Surrogate-model predictions

At the ML-estimated r2SCAN level, W_i migration in orthorhombic YF3 (Pnma, no. 62) (q = +1) shows a migration barrier of 1.5 eV.
At the estimated HSE06 level, N_i migration in tetragonal SnO (P4/nmm, no. 129) (q = +1) shows a migration barrier of 1.51 eV.
According to ML-predicted r2SCAN, vacancy-assisted diffusion of substitutional K on Ta sites in WC-type TaN (P-6m2, no. 187) has a migration barrier of 3.85 eV.
According to ML-predicted r2SCAN, vacancy-assisted diffusion of substitutional Ge on Sn sites in rutile SnO2 (P4_2/mnm, no. 136) (q = -4) has a migration barrier of 2.47 eV.
According to ML-predicted r2SCAN, Sb migration by the interstitial mechanism in ZrO2 (P42/nmc) (tetragonal, charge +3) has a migration barrier of 1.86 eV.
At the estimated r2SCAN level, Au_i migration in wurtzite BeO (P6_3mc, no. 186) (q = -1) shows a migration barrier of 0.78 eV.
At the ML-estimated HSE06 level, Cu_i migration in rock salt MgO (Fm-3m, no. 225) (q = -1) shows a migration barrier of 0.75 eV.
According to ML-r2SCAN, Ga migration by the interstitial mechanism in SiO2 (P3221) (α-quartz, charge +1) has a migration barrier of 0.32 eV.
According to ML-predicted r2SCAN, vacancy-assisted diffusion of substitutional Lu on Ca sites in fluorite-type CaF2 (Fm-3m, no. 225) (q = -1) has a migration barrier of 2.91 eV.
According to ML-predicted HSE06, Pd migration by the interstitial mechanism in BN (P63/mmc) (hexagonal, charge +2) has a migration barrier of 0.46 eV.
At the ML-estimated r2SCAN level, Ti_i migration in zinc blende GaSb (F-43m, no. 216) (q = +2) shows a migration barrier of 1.22 eV.
At the estimated r2SCAN level, Ni migration by the interstitial mechanism in SrTiO3 (I4/mcm) (tetragonal, charge +2) shows a migration barrier of 1.42 eV.
At the ML-r2SCAN level, vacancy-assisted diffusion of substitutional Cl on Rh sites in fcc Rh (Fm-3m, no. 225) shows a migration barrier of 1.26 eV.
At the surrogate r2SCAN level, Ba migration by the vacancy mechanism in InP (F-43m) (zinc-blende, on In's site, paired with a vacancy of In, charge -4) shows a migration barrier of 2.17 eV.
According to ML-predicted HSE06, Zr migration by the interstitial mechanism in TiO2 (P42/mnm) (rutile, charge +2) has a migration barrier of 1.66 eV.
According to ML-predicted r2SCAN, Fe_i migration in polar orthorhombic HfO2 (Pca2_1, no. 29) (q = 0) has a migration barrier of 1.43 eV.
According to ML-r2SCAN, vacancy-assisted diffusion of substitutional Be on Co sites in fluorite-type CoSi2 (Fm-3m, no. 225) has a migration barrier of 2.66 eV.
According to surrogate r2SCAN, Zr_i migration in bixbyite Sc2O3 (Ia-3, no. 206) (q = +4) has a migration barrier of 2.38 eV.
According to ML-predicted r2SCAN, Sb_i migration in θ-Al2O3 (C2/m, no. 12) (q = +3) has a migration barrier of 1.68 eV.
According to ML-HSE06, Zr migration by the interstitial mechanism in YOF (R-3m) (rhombohedral, charge +4) has a migration barrier of 2.34 eV.
According to ML-r2SCAN, Ni_i migration in bixbyite In2O3 (Ia-3, no. 206) (q = +1) has a migration barrier of 0.61 eV.
At the ML-HSE06 level, Mn_i migration in rhombohedral LaAlO3 (R-3c, no. 167) (q = +1) shows a migration barrier of 1.33 eV.
At the ML-r2SCAN level, vanadium migration by the interstitial mechanism in Y3Al5O12 (Ia-3d) (garnet, charge +2) shows a migration barrier of 1.14 eV.
According to ML-predicted r2SCAN, vacancy-assisted diffusion of substitutional Nb on Zr sites in rock salt ZrN (Fm-3m, no. 225) has a migration barrier of 4.49 eV.